Source of all values: a machine-learned model estimating the named method's output, not calculations or measurements. Some random noise has been added.

For an extra Co atom between lattice sites attached to a complex of one vacancy and four Al on adjoining lattice sites in diamond-cubic germanium, estimated HSE06 hybrid DFT gives the incremental binding energy (separate cluster and interstitial minus the combined complex, all neutral) as 2.0 eV.
The binding energy (neutral defects, energy cost of separating the pair) that estimated HSE06 hybrid DFT assigns to the Fe(i)–F(i) center in Si is 0.81 eV.
According to estimated HSE06 hybrid DFT, the cluster binding energy (isolated neutral vacancy and dopants minus the neutral cluster) for a single Bi3BV defect in α-germanium equals 4.71 eV.
With the estimated HSE06 hybrid DFT functional, the binding energy (positive if they attract) (between neutral defects) for Ga on Si's site next to interstitial Co in zinc-blende SiGe (F-43m, an ordered alloy) works out to 1.1 eV.
Density functional theory with estimated HSE06 hybrid DFT puts the vacancy-dopant cluster binding energy (amount by which the neutral cluster lies below all its isolated neutral parts) for a vacancy with one As and three S on neighbouring lattice sites in silicon-I at 10.0 eV.
The estimated HSE06 hybrid DFT value of the E_bind (positive = bound) for neutral pair from neutral constituents for a defect pair of interstitial Na and a Se-for-Ge substitution in zinc-blende Si₀.₅Ge₀.₅ (ordered mixed crystal) is 0.58 eV.
At the estimated HSE06 hybrid DFT level, the binding energy (positive if they attract) (between neutral defects) for Be on Si's site next to Zr on Si's site in diamond cubic Si (Fd-3m) is 1.74 eV.
System: a complex of a Sb substitutional on Ge and a Pd substitutional on Si (Sb(Ge)–Pd(Si)) in zinc-blende Si0.5Ge0.5 (F-43m, ordered alloy); functional: estimated HSE06 hybrid DFT; binding energy of the complex for neutral pair from neutral constituents (energy cost of separating the pair): 1.59 eV.
Result for the complex formed by a Ta substitutional on Si and a Ru substitutional on Si (Ta(Si)–Ru(Si)) in zinc blende Si0.5Ge0.5 (F-43m, #216, an ordered alloy), estimated HSE06 hybrid DFT level, pair binding energy for neutral defects (positive = bound): about 1.22 eV.
